Machine-learning estimates, not calculations

Q: What does ML-r2SCAN+rVV10 give for the In(101)–TiO2-terminated BaTiO3(001) interface (remark: this method failed a lab check: a work of adhesion's change between two substrates)?
A: The work of separation W_sep is 0.84 J/m^2.

Task: estimate the ML-r2SCAN+rVV10 result for a film of cubic BP(110) on rhombohedral AgInO2(11-20).
Answer: work of separation W_sep 1.74 J/m^2

Q: What does ML-r2SCAN+rVV10 give for a film of tetragonal Ta5Si3(110) on cubic NbRuSb(110) (remark: this method failed a lab check: work of separation)?
A: The work of separation W_sep is 3.67 J/m^2.

Q: What does ML-r2SCAN+rVV10 give for a film of hexagonal SrPd5(10-10) on hexagonal Pd2Ge(10-10)?
A: The work of separation W_sep is 3.32 J/m^2.

Task: estimate the ML-r2SCAN+rVV10 result for P213 PdGa(111) on Pm-3n Mo3Si(111).
Answer: work of separation W_sep 4.19 J/m^2

Q: What does ML-r2SCAN+rVV10 give for a film of cubic LaMg(100) on hexagonal Ru(0001)?
A: The work of separation W_sep is 3.34 J/m^2.

Q: What does ML-r2SCAN+rVV10 give for a film of cubic AuZn(110) on cubic PbTe(110) (remark: this method failed a lab check: work of separation)?
A: The work of separation W_sep is 1.03 J/m^2.

Task: estimate the ML-r2SCAN+rVV10 result for Ir(111) on C-ended Ti3AlC(001) (antiperovskite structure) (remark: this method has passed no lab check, and failed one on pairs that react).
Answer: work of separation W_sep 4.6 J/m^2

Q: What does ML-r2SCAN+rVV10 give for a film of rhombohedral Pt3Te4(0001) on monoclinic LaNbO4(22-1) (remark: this method failed a lab check: work of separation)?
A: The work of separation W_sep is 0.47 J/m^2.

Task: estimate the ML-r2SCAN+rVV10 result for Fd-3m Ag2MoO4(110) on Pnma Ca3SiO(100).
Answer: work of separation W_sep 2.25 J/m^2

Q: What does ML-r2SCAN+rVV10 give for F-43m BeS(111)A on R-3m TlErS2(0001)?
A: The work of separation W_sep is 0.26 J/m^2.

Task: estimate the ML-r2SCAN+rVV10 result for a film of cubic ZrN(100) on orthorhombic VB(010).
Answer: work of separation W_sep 2.89 J/m^2